Neural-network predictions for known or invented materials (not calculations):

[ML-r2SCAN with HSE06 band edges] HfIr₃ contact on InAs(100) (remark: this method failed a lab check): electron barrier = -0.31 eV
[ML-r2SCAN with HSE06 band edges] V₂Ga₅ contact on ZnO(0001) (remark: this method failed a lab check): electron barrier = 0.08 eV
[ML-r2SCAN with HSE06 band edges] Zr6FeAl2 on 3C-SiC(110) (remark: this method failed a lab check): electron barrier = 0.42 eV
[ML-r2SCAN with HSE06 band edges] Zr₃Fe contact on CdS(0001) (remark: this method failed a lab check): electron barrier = -0.32 eV
[ML-r2SCAN with HSE06 band edges] HfAl₃ contact on AlN(101̄0) (remark: this method failed a lab check): electron barrier = 2.40 eV
[ML-r2SCAN with HSE06 band edges] Hf₂Pd contact on Ge(110) (remark: this method failed a lab check): electron barrier = 0.48 eV
[ML-r2SCAN with HSE06 band edges] ZrNi2Si2 on AlSb(110) (remark: this method failed a lab check): electron barrier = 0.93 eV
[ML-r2SCAN with HSE06 band edges] Sc5Sn3 on GaP(001) (remark: this method failed a lab check): electron barrier = 0.90 eV
[ML-r2SCAN with HSE06 band edges] Cr₃Ge contact on 6H-SiC(0001) (remark: this method failed a lab check): electron barrier = 0.88 eV
[ML-r2SCAN with HSE06 band edges] CaGe contact on c-BN(001) (remark: this method failed a lab check): electron barrier = 2.91 eV
[ML-r2SCAN with HSE06 band edges] Pt₂Te₃ contact on 3C-SiC(100) (remark: this method failed a lab check): electron barrier = 0.52 eV
[ML-r2SCAN with HSE06 band edges] TiCu contact on α-Ga₂O₃(0001) (remark: this method failed a lab check): electron barrier = 0.00 eV
[ML-r2SCAN with HSE06 band edges] RhO2 on AlN(000-1) (remark: this method failed a lab check): electron barrier = 4.06 eV
[ML-r2SCAN with HSE06 band edges] TiIr contact on AlGaSb₂(001) (remark: this method failed a lab check): electron barrier = 0.43 eV
[ML-r2SCAN with HSE06 band edges] YB12 on BeTe(110) (remark: this method failed a lab check): electron barrier = 1.45 eV
[ML-r2SCAN with HSE06 band edges] ScPt₃ contact on GaSb(100) (remark: this method failed a lab check): electron barrier = 0.39 eV
[ML-r2SCAN with HSE06 band edges] Ta5Si3 on SiGe(110) (remark: this method failed a lab check): electron barrier = 0.64 eV
[ML-r2SCAN with HSE06 band edges] LaTe contact on InGaAs₂(001) (remark: this method failed a lab check): electron barrier = -0.18 eV
[ML-r2SCAN with HSE06 band edges] V3Rh on β-Ga2O3(100) (remark: this method failed a lab check): electron barrier = 0.23 eV
[ML-r2SCAN with HSE06 band edges] ZrB₁₂ contact on Ge(100) (remark: this method failed a lab check): electron barrier = 0.50 eV
[ML-r2SCAN with HSE06 band edges] ZrH contact on SiGe(100) (remark: this method failed a lab check): electron barrier = 0.48 eV
[ML-r2SCAN with HSE06 band edges] PtSn₂ contact on Si(111), with segregated Te (remark: this method failed a lab check): electron barrier = 0.47 eV
[ML-r2SCAN with HSE06 band edges] Ta contact on 4H-SiC(0001) (remark: this method failed a lab check): electron barrier = 0.80 eV
[ML-r2SCAN with HSE06 band edges] YGa₆ contact on SiGe(100) (remark: this method failed a lab check): electron barrier = 0.42 eV